ML estimates for real and hypothetical materials (not first-principles results).

Q: What does ML-r²SCAN give for TiRu<sub>3</sub>O<sub>8</sub> [#71]?
A: The direction-averaged coefficient of linear thermal expansion (CLTE) at room temperature is 4.8 ppm/°C.

Q: What does ML-r²SCAN give for neutral Vac<sub>O</sub> in Zr<sub>4</sub>Ta<sub>2</sub>O<sub>13</sub> [#5] (O-rich limit)?
A: The E<sub>f</sub> is 5.88 eV.

Q: What does ML-r2SCAN+rVV10 give for AgAuSnSe4 [I-4]?
A: The E<sub>form</sub> is -0.15 eV/atom.

Q: What does ML-r²SCAN give for a dilute Sb impurity in Fe [#194]?
A: The E<sub>sol</sub> relative to the pure solute element is 0.67 eV.

Q: What does ML-HSE give for Bi<sub>7</sub>PtO<sub>14</sub>F<sub>46</sub> [#119]?
A: The high-frequency relative permittivity is 2.56.

Task: estimate the ML-r2SCAN and r2SCAN+rVV10 result for Ge<sub>12</sub>Te<sub>10</sub>P<sub>8</sub>W<sub>15</sub> [#1].
Answer: high-frequency relative permittivity 18.1

Q: What does ML-r²SCAN give for the ordered HfGe<sub>0.5</sub>Si<sub>1.5</sub> (111) surface [#5]?
A: The surface formation energy is 1.58 J/m².

Q: What does ML-r2SCAN+rVV10 give for the Y<sub>5</sub>Ga<sub>2</sub>Sb (100) surface [#63]?
A: The surface formation energy is 1.23 J/m².

Task: estimate the ML-r²SCAN result for Ca<sub>3</sub>Sc<sub>4</sub>O<sub>9</sub> [#12].
Answer: E<sub>form</sub> -3.59 eV/atom

Task: estimate the ML-r²SCAN result for the crystalline Zr<sub>3</sub>Hf/a-ZrO<sub>2</sub> interface (remark: a learned potential made the glass; this method failed a lab check).
Answer: effective workfunction Φ<sub>eff</sub> 3.57 eV

Task: estimate the ML-r²SCAN result for amorphous 43.9Ta<sub>2</sub>O<sub>5</sub>·56.1SiO<sub>2</sub> (remark: a learned potential made the glass).
Answer: ΔE<sub>f</sub> -2.92 eV/atom

Task: estimate the ML-r2SCAN+rVV10 with HSE06 band edges result for a cubic NaCl(100)/B1 MgO(100) junction, lattice match 2.
Answer: VBO (NaCl − MgO) -1.33 eV

Task: estimate the ML-r2SCAN+rVV10 with HSE06 band edges result for a TiN(001) coating on orthorhombic perovskite-structured LaScO<sub>3</sub>(010).
Answer: electron barrier height 2.09 eV

Q: What does ML-r²SCAN give for Ni<sub>2</sub>ZnSn<sub>3</sub> [#160]?
A: The estimated band gap is 0.00 eV.

Q: What does ML-r2SCAN+rVV10 give for KCeSe<sub>2</sub> [#141]?
A: The shear elastic modulus is 23.6 GPa.

Q: What does ML-r2SCAN+rVV10 give for amorphous 77.2SiO<sub>2</sub>·17B<sub>2</sub>O<sub>3</sub>·5.8SrO (remark: a learned potential made the glass)?
A: The modulus of elasticity in tension is 49.8 GPa.

Task: estimate the ML-r2SCAN+rVV10 with HSE06 band edges result for a body-centered cubic Nb(110)/trigonal BaSb<sub>2</sub>O<sub>6</sub>(11-20) Schottky contact (remark: this method failed a lab check).
Answer: electron barrier height 0.50 eV

Task: estimate the ML-r2SCAN+rVV10 result for ZnYbI<sub>4</sub> [#10].
Answer: effective mass of electrons 0.54 m0

Q: What does ML-r2SCAN, from the Fermi surface give for CeCrGe<sub>3</sub> [#194]?
A: The directionally averaged Drude plasma energy is 1.59 eV.

Q: What does ML-r2SCAN+rVV10 give for the Nb(110)/single-layer PtTe<sub>2</sub> junction?
A: The rigid work of separation is 2.02 J/m².

Q: What does ML-r2SCAN with HSE06's shift give for amorphous Hf66Sc34 oxynitride with 14% N (remark: a learned potential made the glass; this method failed a lab check)?
A: The estimated E<sub>Tauc</sub> is 4.10 eV.

Q: What does an ML model of the study of adsorption in HSE06 (starting from r2SCAN's structures) give for the C<sub>4</sub>H<sub>10</sub>INO (010) surface [#14]?
A: The ΔE<sub>ads</sub>(NH<sub>3</sub>) at the HSE06 level is -0.52 eV.

Task: estimate the ML-r2SCAN+rVV10 result for the AgGaSe<sub>2</sub> (102) surface [#122] (from the bulk band edges).
Answer: IP 5.62 eV

Q: What does ML-r2SCAN+rVV10 with HSE06 band edges give for the AuAl<sub>2</sub>(111)/single-layer BiOI junction (remark: this method failed a lab check)?
A: The electron barrier height is -0.55 eV.

Q: What does ML-r2SCAN+U+rVV10 give for MnPO<sub>3</sub>F·2H<sub>2</sub>O [#2]?
A: The effective mass of electrons is 0.50 m0.

Task: estimate the ML-r2SCAN+rVV10 with HSE06 band edges result for a rhombohedral MgCN<sub>2</sub>(01-12)/cubic RbF(100) junction, lattice match 2.
Answer: VBO (MgCN<sub>2</sub> − RbF) 3.15 eV

Task: estimate the ML-r2SCAN+rVV10 result for Rb<sub>3</sub>MnS<sub>3</sub> [#14].
Answer: bulk modulus 22.2 GPa

Task: estimate the ML-r²SCAN result for the CsLiZnPo<sub>2</sub> (112) surface [#119] (from the bulk band edges).
Answer: IP 4.33 eV

Task: estimate the ML-r2SCAN+rVV10 with HSE06 band edges result for a CuAu(101) coating on rock salt-structured LiF(110).
Answer: electron barrier height 6.30 eV

Q: What does ML-r²SCAN give for the (101) surface of Cs2KB9O15 [P-42m]?
A: The surface formation energy is 0.54 J/m².

Task: estimate the ML-r²SCAN result for the In<sub>4</sub>WO<sub>5</sub> (312) surface [#97].
Answer: electron work function 3.98 eV

Q: What does ML-r2SCAN+rVV10 give for Na(110) on NaF(110) (rock salt structure) (remark: this method failed a lab check)?
A: The interfacial work of separation is 0.43 J/m².